face-centered cubic Pt, dilute Zr dopant by ML-DFT (r2SCAN) → solution energy relative to the elemental solute -4.37 eV
rhombohedral AlSi6P (space group #160), temperature: 300 by ML-DFT (r2SCAN) → κL (avg., isotopically pure, 300 K, r2SCAN-BTE) 73 W m-1 K-1
orthorhombic Mn3Ni3SbAsN2 (space group #59) by ML-DFT (PBEsol) → intrinsic resistivity at 300 K 67 uOhm cm
hexagonal InN (10-10)/cubic KHgF3 (100), fit 2 by ML-r2SCAN+rVV10 with HSE06 band edges → Ev(InN) - Ev(KHgF3) 0.97 eV
MgV2O6 (space group Pbcn), V on Mg's site by ML-r2SCAN with HSE06 band edges (remark: further charges may be stable) → E(0/−) - E_VBM 2.91 eV
amorphous Si0.341B0.471C0.188:H (15 at.% H, density 1.909 g/cm³) by ML-DFT (r2SCAN) (remark: a learned potential made the glass) → static dielectric constant 13.0
L12 NbRh3 (111) on A15 Nb3Au (111) by ML-r2SCAN+rVV10 (remark: this method failed a lab check) → work of separation W_sep 4.69 J m-2
RbMo3Cl9 (space group P-3) by ML-r2SCAN+U (remark: without LO-TO splitting) → ω_max(Γ) 337 cm^-1
monoclinic C4H7CuNO5 (space group #14) by ML-r2SCAN+rVV10 → mh 15.5 m0
orthorhombic GaOF (space group #31) by ML-r2SCAN+U (remark: without LO-TO splitting) → ω_max(Γ) 756 cm^-1
tetragonal Pd5Cu2Sb (space group #139), (112) slab by ML-DFT (r2SCAN) → r²SCAN adsorption energy of H -0.61 eV
hexagonal Zr2Se (space group #194), neutral zirconium monovacancy (V(Zr)), Zr-rich limit by ML-DFT (r2SCAN) → defect formation energy 2.27 eV
Ta alloyed with Sn (T = 600 K) by ML-DFT (r2SCAN) → intergranular segregation free energy -0.44 eV
trigonal LaInIrO6 (space group #163), (0001) slab by ML-DFT (r2SCAN) → ionization potential 4.74 eV
TiNb7Ge8Te32 (space group I-42m) by ML-DFT (r2SCAN) → shear modulus of elasticity 13.9 GPa
tetragonal MgZr2Ga (space group #123), (100) slab by ML-DFT-LDA → specific surface energy 1.66 J m-2